Surrogate-model predictions

film of hexagonal Nd(0001) on cubic BP(110) | estimated r2SCAN+rVV10 (remark: this method failed a lab check: work of separation) | work of separation 2.6 J/m²
Pt3Sn(111) on a cubic perovskite-structured SrVO3(110) substrate | estimated r2SCAN+rVV10 (remark: this method has passed no lab check, and failed one on pairs that react) | work of separation 0.9 J/m²
film of tetragonal Cr5B3(001) on cubic PbTiO3(100) | estimated r2SCAN+rVV10 (remark: this method failed a lab check: work of separation) | work of separation 4.06 J/m²
film of hexagonal WC(10-10) on cubic RbCl(100) | estimated r2SCAN+rVV10 (remark: this method failed a lab check: work of separation) | work of separation 0.33 J/m²
Rh(111) on MgAl2O4(001) (spinel structure) | estimated r2SCAN+rVV10 (remark: this method failed a lab check: a work of adhesion's change between two substrates) | work of separation 1.13 J/m²
film of rock-salt NbN(100) on orthorhombic FeP2(101) | estimated r2SCAN+rVV10 (remark: this method failed a lab check: work of separation) | work of separation 2.29 J/m²
Pm-3m CsAu(110) on Pnnm OsSb2(010) | estimated r2SCAN+rVV10 | work of separation 0.78 J/m²
I-43d Sc4C3(110) on Fm-3m Cs2SnCl6(110) | estimated r2SCAN+rVV10 | work of separation 1.6 J/m²
film of cubic HfB12(110) on cubic InP(110) | estimated r2SCAN+rVV10 (remark: this method failed a lab check: work of separation) | work of separation 2.23 J/m²
film of rhombohedral Bi(0001) on monoclinic SrBiO3(011) | estimated r2SCAN+rVV10 (remark: this method failed a lab check: work of separation) | work of separation 0.52 J/m²
film of cubic ScAl3(111) on face-centered cubic Pt(110) | estimated r2SCAN+rVV10 | work of separation 4.81 J/m²
P63/mmc TiSe(10-10) on Immm CsS(011) | estimated r2SCAN+rVV10 (remark: this method failed a lab check: work of separation) | work of separation 0.23 J/m²
film of trigonal Pr2O3(0001) on rhombohedral YOF(0001) | estimated r2SCAN+rVV10 | work of separation 1.43 J/m²
film of tetragonal Sn(101) on tetragonal PbTiO3(100) | estimated r2SCAN+rVV10 (remark: this method failed a lab check: work of separation) | work of separation 0.58 J/m²
film of trigonal Ge2As2Te5(0001) on tetragonal Ba2ZrO4(001) | estimated r2SCAN+rVV10 | work of separation 0.36 J/m²
film of hexagonal La(0001) on rhombohedral ZnGeO3(0001) | estimated r2SCAN+rVV10 (remark: this method failed a lab check: work of separation) | work of separation 2.09 J/m²